Rough figures, taken from calculations and perturbed at random

Compound & Space group & Case & Method & Remark & Result \\
\hline
diamond-cubic Ge & Fd-3m & O–N complex (O(i)–N(Ge)) & approximate HSE06 & - & transition level below conduction band (0/-1) 0.11 eV \\
ordered Hf0.5Zr0.5O2 & Pc & W–Ga complex (W(Hf)–Ga(Hf)), long-range-ordered alloy & approximate HSE06 & a level of Ga_Hf–W_Hf may be missing & transition level below conduction band (+2/+1) 5.03 eV \\
C & Fd-3m & Ge on C's site next to Ge on C's site & approximate HSE06 & - & transition level below conduction band (+1/0) 4.44 eV \\
β-Si3N4 & P63/m & Al on Si's site next to C on N's site & approximate HSE06 & - & transition level below conduction band (0/-1) 3.82 eV \\
alpha-quartz GeO2 & P3121 & F substituting for O (F(O)) & approximate HSE06 & - & transition level below conduction band (+1/-1) 1.11 eV \\
rhombohedral LaAlO3 & - & H–N complex (H(i)–N(O)) & approximate HSE06 & - & transition level below conduction band (+5/+4) 5.22 eV \\
α-quartz SiO2 & P3221 & Mg on Si's site next to N on O's site & approximate HSE06 & Mg_Si–N_O can rearrange into a lower defect & transition level below conduction band (0/-1) 4.06 eV \\
alpha-Al2O3 & R-3c & La on Al's site next to interstitial Cu & approximate HSE06 & La_Al–Cu_i(+2) is lower with its parts further apart & transition level below conduction band (+3/+2) 6.91 eV \\
4H-SiC & P63mc & Cl on C's site & approximate HSE06 & - & transition level below conduction band (+3/+2) 1.71 eV \\
polar orthorhombic HfO2 & Pca21 & W substituting for Hf (W(Hf)) & approximate HSE06 & - & transition level below conduction band (-1/-3) 1.48 eV \\